## Ca2GdPaBi2O9 (R3)
ML-r2SCAN results
average electron effective mass: 9.6 m0

## Mg6VO8 (I4/mmm)
ML-r²SCAN+U results
average electron effective mass: 5.1 m0

## Rb2SiS4 (C2/m)
ML-r²SCAN+rVV10 results
average electron effective mass: 1.49 m0

## Pr4YAgBi8O20 (Cm)
ML-r2SCAN results
average electron effective mass: 0.65 m0

## Cs6H4S (Cmcm)
ML-r²SCAN+rVV10 results
average electron effective mass: 0.83 m0

## TlGd(SeO4)2 (P-3m1)
ML-r2SCAN results
average electron effective mass: 0.77 m0

## Al16Ge2B6O37 (C2/m)
ML-r2SCAN results
average electron effective mass: 0.57 m0

## Si6Sn2Ge3Te20 (P321)
ML-r²SCAN+rVV10 results
average electron effective mass: 0.57 m0

## CeMo2SbO9 (C2/c)
ML-r2SCAN results
average electron effective mass: 3.5 m0

## Ba2CrNbO6 (Fm-3m)
ML-r²SCAN+U results
average electron effective mass: 0.76 m0

## Mn2HfMoO8 (Cmmm)
ML-r²SCAN+U results
average electron effective mass: 1.39 m0

## KRb16Na3F20 (P4/nnc)
ML-r2SCAN results
average electron effective mass: 0.52 m0

## Zn2InGaS2N2 (P3m1)
ML-r²SCAN+rVV10 results
average electron effective mass: 0.153 m0

## YCo(BO3)2 (C2)
ML-r²SCAN+U results
average electron effective mass: 11.1 m0

## CsTi3CrBr6Cl7 (P2_1/m)
ML-r²SCAN+U results
average electron effective mass: 12.7 m0

## BaSn7S8 (R3)
ML-r²SCAN+rVV10 results
average electron effective mass: 0.71 m0

## Ga6Mo2WO18 (P2_1/m)
ML-r2SCAN results
average electron effective mass: 2.9 m0

## TlSbH2Cl8 (P-1)
ML-r²SCAN+rVV10 results
average electron effective mass: 2.37 m0

## CaAgP3O9 (P-1)
ML-r2SCAN results
average electron effective mass: 0.57 m0

## HgSc(CO3)2 (P-1)
ML-r2SCAN results
average electron effective mass: 2.35 m0

## Ca3ScU2O9 (Cm)
ML-r²SCAN+U results
average electron effective mass: 7.5 m0

## C17H18N2O3 (C2/c)
ML-r²SCAN+rVV10 results
average electron effective mass: 6.6 m0

## NaPoO2(OH) (P-1)
ML-r2SCAN results
average electron effective mass: 0.88 m0

## Ni3V2O8 (R-3m)
ML-r²SCAN+U results
average electron effective mass: 5.5 m0